# Surrogate-model predictions for real and hypothetical materials (not simulated directly)

Within ML-DD-RSH-CAM, an As-for-Se substitution (As_Se) in VGa2SiSe4 [P2/c, no. 13] (remark: further charges may be stable) is found to have a charge-state transition level (0/−) referenced to the VBM of 0.15 eV.